Estimates, from a fitted model

ML-estimated C_33 [GPa]
Na6Zr0.8Hf0.2BeF12 78
HoB2Co2N 351
Sr4TiIr3O12 250
K3LiCr2O8 56
Sr2PdN2Br2 60
YbVSe4 [I41/amd] 77
Rb3Pt2I7 20.4
titanium(IV) nitride 462
Er0.97Tm0.03AgSn 121
LuNi2B2N 330
Tl3SbSe3 30.5
Ti0.98Cu0.02O2 371
Mg0.029Zr0.029Al0.7536Ga0.1884N 342
MgPtF6 91
Cr3Sn 208
Re0.92Ru0.08B2 956
HN3 21.4
Zn0.0264Mg0.0176Hf0.044Al0.912N 342
FeNiO2 343
NiF1.84H0.16 179
Fe0.07Cr1.93O3 348
NiAs6 147
K6Rb2Na2Cr4Se17 29.6
GeMo 340
Cs2TeS3O12 32.7
Sr10SbAs6O24F5 140
YInFe 127
HoNi2BP2 248
BaSi3Rh 166
Ti3Te 202
Pr2Ga9RhGe2 141
Cs4GeTe3 31.8